Estimates for ideal, clean interfaces

## R-3m AgScO2(01-12) on Fm-3m SnTe(110)
surrogate r2SCAN+rVV10 results
work of separation: 0.5 J/m²

## P6₃/mcm Ta₅N₆(0001) deposited on P6₃/mmc Pt₂B(0001)
surrogate r2SCAN+rVV10 results
work of separation: 3.7 J/m²

## Fm3̄m cobalt(100) deposited on P6₃/mmc gallium(II) sulfide (0001)
surrogate r2SCAN+rVV10 results
remark: this method failed a lab check: work of separation
work of separation: 0.9 J/m²

## P6₃/mmc osmium(0001) deposited on I4/mmm Gd₂BiO₂(101)
surrogate r2SCAN+rVV10 results
work of separation: 2.2 J/m²

## Pm3̄m YPd₃(110) deposited on I4₁/amd Mg₂NF(001)
surrogate r2SCAN+rVV10 results
remark: this method failed a lab check: work of separation
work of separation: 1.8 J/m²

## Pm-3m TiRe(100) on Pm-3m FeNi3(100)
surrogate r2SCAN+rVV10 results
work of separation: 5.1 J/m²

## I4̄2d magnesium germanium phosphide (001) deposited on F4̄3m aluminum phosphide (100)
surrogate r2SCAN+rVV10 results
work of separation: 2.8 J/m²

## I4₁/amd yttrium disilicide (001) deposited on P6₃/mmc tantalum disulfide (0001)
surrogate r2SCAN+rVV10 results
work of separation: 0.7 J/m²

## Pm-3m Ni3Si(111) on F-43m CuI(111)A
surrogate r2SCAN+rVV10 results
remark: this method failed a lab check: work of separation
work of separation: 1.1 J/m²

## Fm3̄m barium magnesium tungstate (110) deposited on Pna2₁ bismuth indate (010)
surrogate r2SCAN+rVV10 results
work of separation: 1.2 J/m²

## Pm3̄m TmAu(110) deposited on C2/m gallium oxide (100)
surrogate r2SCAN+rVV10 results
remark: this method failed a lab check: work of separation
work of separation: 1.6 J/m²

## P63/mmc Tc(10-10) on Pm-3m RuAl(100)
surrogate r2SCAN+rVV10 results
work of separation: 5.3 J/m²

## Im-3m W(100) on P21/m Ir4Si5(100)
surrogate r2SCAN+rVV10 results
work of separation: 4.8 J/m²

## P4/mmm TiAl(110) on Pm-3m LaPb3(100)
surrogate r2SCAN+rVV10 results
work of separation: 1.8 J/m²

## P6₃/mmc nickel antimonide (101̄1) deposited on I4/mmm bismuth oxyselenide (103)
surrogate r2SCAN+rVV10 results
remark: this method failed a lab check: work of separation
work of separation: 1.3 J/m²

## lanthanum(111) deposited on B-terminated magnesium diboride (0001) (aluminium diboride structure)
surrogate r2SCAN+rVV10 results
remark: this method has passed no lab check, and failed one on pairs that react
work of separation: 4.4 J/m²

## P4/nmm zirconium monosulfide (001) deposited on I4/mcm copper dialuminide (211)
surrogate r2SCAN+rVV10 results
work of separation: 1 J/m²

## R3̄m strontium nitride bromide (101̄4) deposited on P2₁/c arsenic triselenide (010)
surrogate r2SCAN+rVV10 results
work of separation: 0.5 J/m²

## Pm-3m ThTe(110) on Cmc21 Bi2SiO5(100)
surrogate r2SCAN+rVV10 results
remark: this method failed a lab check: work of separation
work of separation: 3.4 J/m²

## beryllium(0001) deposited on yttrium monosilicide (111) (CrB structure)
surrogate r2SCAN+rVV10 results
remark: this method has passed no lab check, and failed one on pairs that react
work of separation: 2.1 J/m²

## P4₂/mnm chromium dioxide (100) deposited on I4̄2d silver indium sulfide (101)
surrogate r2SCAN+rVV10 results
remark: this method failed a lab check: work of separation
work of separation: 0.9 J/m²

## Ibam silicon diselenide (010) deposited on F4̄3m copper(I) iodide (100)
surrogate r2SCAN+rVV10 results
work of separation: 0.4 J/m²

## Cc Cu₂SiSe₃(010) deposited on Pa3̄ SrN₂O₆(110)
surrogate r2SCAN+rVV10 results
work of separation: 0.2 J/m²

## I4₁/amd yttrium disilicide (001) deposited on I4̄2m Cu₂HgGeS₄(110)
surrogate r2SCAN+rVV10 results
remark: this method failed a lab check: work of separation
work of separation: 1.3 J/m²